Rough figures, taken from calculations and perturbed at random

The first-neighbour pair formed by C occupying one O site and F at a site normally held by O in monoclinic HfO2 was studied in approximate HSE06, where its binding energy (positive if they attract) (Fermi level at mid-gap) equals 0.51 eV.
Au substituting for Si paired with a Li interstitial in diamond cubic Si [Fd-3m] was studied in approximate HSE06, where its energy lowering upon pairing, Au_Si(-1) + Li_i(+1) + 2 e⁻ → Au_Si–Li_i(-2) equals 0.77 eV.